* Ba3 Pb1 S6 U1 (R-3c): ML-HSE06 estimated E_gap 2.32 eV
* F1 In1 Li2 O2 (Pmmn): ML-HSE06 estimated E_gap 4.35 eV